These calculated values have been blurred a little, so none is exact

approximate HSE06 run on w-AlN, nearest-neighbour configuration of one Be atom in place of a host Al atom and the Hf_Al substitutional defect finished: binding energy (positive if they attract) (Be_Al(0) + Hf_Al(+1) → Be_Al–Hf_Al(+1)) = 0.57 eV
approximate HSE06 run on β-Ga2O3, one O atom in an interstitial position next to one Hf atom in place of a host Ga atom finished: complex binding energy with E_F at the host's own trapped hole's level = -0.03 eV
approximate HSE06 run on hexagonal La2O3, Ge_La-N_O pair (remark: the host may rearrange around Ge_La–N_O(-2)) finished: complex binding energy for total charge -2 = 0.12 eV
approximate HSE06 run on HfZrO4 (Pc), Al replacing a Hf atom next to Y on the Hf site, an ordered alloy finished: binding energy (positive if they attract) (Fermi level at mid-gap) = -0.04 eV
approximate HSE06 run on crystalline InGaZnO4, with Ga and Zn ordered in rows, Si at a site normally held by Ga and the Li_Zn substitutional defect side by side finished: binding energy of the neutral pair = 2.75 eV
approximate HSE06 run on bixbyite In2O3, single Al atom replacing In directly beside W occupying one In site finished: binding energy of the neutral pair = 0.37 eV
approximate HSE06 run on monoclinic ZrO2, La on Zr's site next to Ti on Zr's site finished: neutral complex dissociation energy = 1.02 eV
approximate HSE06 run on Si-I, germanium substituting for silicon paired with substitutional selenium on the silicon sublattice finished: energy gain upon Ge_Si(0) + Se_Si(0) → Ge_Si–Se_Si(0) = 0.12 eV